formula, functional, remark, ideal work of separation (W_sep) [J/m^2]
K(110) deposited on AlF₃(11−20) (rhombohedral trifluoride structure), ML-r2SCAN+rVV10, this method failed a lab check, 0.52
TiN(001) deposited on LiYF₄(101) (scheelite structure), ML-r2SCAN+rVV10, this method failed a lab check, 0.71
Al(001) deposited on HfC(001) (rock salt structure), ML-r2SCAN+rVV10, this method failed a lab check, 2.09
Ni(001) deposited on Sn-ended Zr₂SnC(0001) (211 MAX structure), ML-r2SCAN+rVV10, this method failed a lab check, 3.58
Ni(001) deposited on RuSi(110) (caesium chloride structure), ML-r2SCAN+rVV10, this method failed a lab check, 4.39
Ni(001) deposited on BaSO₄(001) (baryte structure), ML-r2SCAN+rVV10, this method failed a lab check, 0.63
Cu3Au(111) on CaZrO3(001) (orthorhombic perovskite structure), ML-r2SCAN+rVV10, this method failed a lab check, 1.05
Cr(110) deposited on MoSi₂(001) (molybdenum disilicide structure), ML-r2SCAN+rVV10, this method failed a lab check, 4.22
Ru(0001) deposited on C-ended Ti₃AlC(001) (antiperovskite structure), ML-r2SCAN+rVV10, this method failed a lab check, 4.59
Co(0001) deposited on MgCO₃(10−14) (calcite structure), ML-r2SCAN+rVV10, this method failed a lab check, 0.58
CuAu(101) deposited on Ti-ended CaTiO₃(010) (orthorhombic perovskite structure), ML-r2SCAN+rVV10, this method failed a lab check, 0.99
Al(111) on V-ended SrVO3(001) (cubic perovskite structure), ML-r2SCAN+rVV10, this method failed a lab check, 1.79